a-Zn$_{0.91}$La$_{0.09}$O$_{1.045}$ / ML-r²SCAN+rVV10 (remark: a learned potential made the glass) / formation energy -1.76 eV per atom
a-Sc$_{0.39}$Zr$_{0.33}$Ta$_{0.28}$O$_{1.945}$ / ML-r²SCAN+rVV10 (remark: a learned potential made the glass) / formation energy -3.52 eV per atom
a-As$_{43}$Sb$_4$Sn$_{22}$Te$_{31}$ / ML-r²SCAN+rVV10 (remark: a learned potential made the glass) / formation energy 0.04 eV per atom
a-Zr$_{0.61}$Al$_{0.34}$Ti$_{0.05}$O$_{1.83}$ / ML-r²SCAN+rVV10 (remark: a learned potential made the glass) / formation energy -3.51 eV per atom
amorphous Si83Ca17 oxide / ML-r²SCAN+rVV10 (remark: a learned potential made the glass) / formation energy -3.04 eV per atom
amorphous Zr51Ag37Al12 oxide / ML-r²SCAN+rVV10 (remark: a learned potential made the glass) / formation energy -2.85 eV per atom
Ta$_{34}$Ti$_{66}$ metallic glass / ML-DFT-r2SCAN (remark: a learned potential made the glass) / formation energy 0.14 eV per atom
amorphous Lu77B15Sb8 oxynitride with 80% N / ML-r²SCAN+rVV10 (remark: a learned potential made the glass) / formation energy -1.90 eV per atom
a-N$_{42}$Si$_9$Zr$_{49}$ (2.648 g/cm3) / ML-r²SCAN+rVV10 (remark: a learned potential made the glass) / formation energy -1.47 eV per atom
B$_{26}$Co$_{44}$Fe$_{30}$ metallic glass / ML-DFT-r2SCAN (remark: a learned potential made the glass) / formation energy -0.01 eV per atom
Pb$_{85}$Si$_{15}$ metallic glass / ML-r²SCAN+rVV10 (remark: a learned potential made the glass) / formation energy 0.06 eV per atom
a-Al$_{0.84}$B$_{0.13}$Y$_{0.03}$O$_{1.5}$ / ML-r²SCAN+rVV10 (remark: a learned potential made the glass) / formation energy -3.16 eV per atom
a-P$_{0.87}$B$_{0.13}$O$_{2.37}$ / ML-r²SCAN+rVV10 (remark: a learned potential made the glass) / formation energy -2.24 eV per atom
amorphous Sb74Sr26 oxide / ML-r²SCAN+rVV10 (remark: a learned potential made the glass) / formation energy -1.88 eV per atom
a-SiBO$_x$N$_y$ (Si:B = 69:31, O:N = 78:22) / ML-r²SCAN+rVV10 (remark: a learned potential made the glass) / formation energy -2.36 eV per atom
a-Ge$_{22}$Se$_{70}$Te$_8$ / ML-r²SCAN+rVV10 (remark: a learned potential made the glass) / formation energy -0.11 eV per atom
a-As$_{15}$C$_{14}$H$_{23}$Nb$_{48}$ (1.583 g/cm3) / ML-r²SCAN+rVV10 (remark: a learned potential made the glass) / formation energy -0.23 eV per atom
amorphous Hf60Pb40 oxide / ML-r²SCAN+rVV10 (remark: a learned potential made the glass) / formation energy -2.93 eV per atom
amorphous In47Sn42W11 oxide / ML-r²SCAN+rVV10 (remark: a learned potential made the glass) / formation energy -1.83 eV per atom
B$_{12}$Co$_{85}$Ge$_3$ metallic glass / ML-DFT-r2SCAN (remark: a learned potential made the glass) / formation energy 0.07 eV per atom
amorphous C oxynitride with 22% N / ML-r²SCAN+rVV10 (remark: a learned potential made the glass) / formation energy -1.47 eV per atom
a-As$_1$Sb$_{43}$Te$_{56}$ / ML-r²SCAN+rVV10 (remark: a learned potential made the glass) / formation energy 0.03 eV per atom
a-Zr$_{0.48}$Si$_{0.37}$Bi$_{0.15}$O$_{1.925}$ / ML-r²SCAN+rVV10 (remark: a learned potential made the glass) / formation energy -3.08 eV per atom
amorphous Fe53Mg47 oxide / ML-r²SCAN+rVV10 (remark: a learned potential made the glass) / formation energy -2.44 eV per atom